Learned estimates of DFT results for possibly hypothetical materials:

AuSiAs (C2), neutral missing Si atom, μ_Si at the Si-rich limit by ML-DFT (r2SCAN) => defect formation enthalpy ΔH$_f$ 2.4 eV
GeC (F-43m), C on Ge's site, in the growth that favours it most by ML-r²SCAN with HSE06 band edges (remark: further charges may be stable) => formation energy for E$_F$ in the middle of the band gap 3.3 eV
Co$_8$Ga$_3$Ge$_3$Te$_{10}$ (P$\bar{3}$m1) by ML-DFT (r2SCAN) => plasma energy ħω_p 1.9 eV
Sr$_2$Ba$_3$Si$_2$N$_6$ (C2/c), Ba-on-Sr antisite defect by ML-DD-RSH-CAM (remark: further charges may be stable) => (+/0) defect level above the top of the valence band 0.3 eV
junction between Ga$_{0.8125}$In$_{0.1875}$P and Al$_{0.0625}$In$_{0.9375}$P on GaAs(001) by ML-HSE06 + SOC (remark: this method failed a lab check) => valence-band edge of the first layer above that of the second layer 0.0 eV
potassium μ-oxo-bis(pentachlororuthenate(IV)) (K$_4$Ru$_2$OCl$_{10}$) (I4/mmm) by ML-r²SCAN+rVV10 => effective mass of electrons 19 mₑ
Ba$_6$AsPN$_2$ (Imma), for T = 300 K by ML-r²SCAN+rVV10 => isotopically pure κ$_{ph}$ 0.8 W/m-K
(110) Rh$_2$Sn$_3$Sc$_5$Yb$_5$ surface (P$\bar{4}$3m) by ML-DFT (r2SCAN) => specific surface energy 1.1 J m-2
Ti$_2$NdNaO$_6$ (Pmc2$_1$), temperature: 300 by ML-DFT (r2SCAN) => direction-averaged phonon thermal conductivity of the isotopically pure crystal at room temperature from the Boltzmann transport equation with r2SCAN 3 W/m-K
Pt(001) deposited on B-terminated CuAl2-structured Ta$_2$B(001) by ML-r²SCAN+rVV10 (remark: this method failed a lab check) => work of interfacial separation per unit area 5.4 J m-2
Ba$_2$In$_4$Si$_4$Ir$_5$Pt$_3$Rh (P$\bar{4}$m2) by ML-DFT (r2SCAN) => plasma energy ħω_p 3.7 eV
amorphous LaSiO$_x$N$_y$ (La:Si = 64:36, O:N = 79:21) by ML-DFT (r2SCAN) (remark: a learned potential made the glass) => energy of formation (E$_{form}$) -3.0 eV per atom